Values estimated by a neural network for materials that may not exist (not simulated directly).

Compound, Space group, System, Method, Remark, Result
NiSb₂(101) (Pnnm) contact on BiVO₄(010) (Pbcn), -, -, ML-r2SCAN+rVV10 with HSE06 band edges, this method failed a lab check, n-type SBH 0.49 eV
CsSbF6, R-3, -, ML-r2SCAN, -, electron band mass 0.84 m0
Zn₃Ni₂Sn₅O₁₀, #59, -, ML-r2SCAN, without LO-TO splitting, maximum zone-center phonon frequency (no LO-TO splitting) 657 1/cm
C₂O₆AlBr₃Te, #57, -, ML-r2SCAN+rVV10, without LO-TO splitting, maximum zone-center phonon frequency (no LO-TO splitting) 1761 1/cm
SiTiYOx glass (Si:Ti:Y = 41:37:22), -, -, ML-HSE06, a learned potential made the glass, estimated E_gap (incl. tail states) 4.50 eV
In₂IrGe, #194, -, ML-r2SCAN, -, plasma energy 4.77 eV
Y₄Ni₃Pb₄ (010), #71, -, ML-r2SCAN, -, work function Φ 3.83 eV
LaY₃O₆, #206, "V_O center, growth conditions most conducive to defect formation", ML-r2SCAN with HSE06 band edges, further charges may be stable, E_form (E_F at midgap) -1.25 eV
WNiGe, #62, -, "ML-r2SCAN, quasi-harmonic to first order", -, r²SCAN orientation-averaged coefficient of linear thermal expansion at 300 K 8.9 ppm/K
V5F4Te2, R3m, -, ML-r2SCAN+D4, -, incompressibility 45.0 GPa
Ti₂ZnGe₂, #164, -, ML-r2SCAN, -, ΔH_f -0.41 eV/atom
V₈Mo, #148, -, ML-PBEsol, -, room-temperature resistivity 46.4 μΩ·cm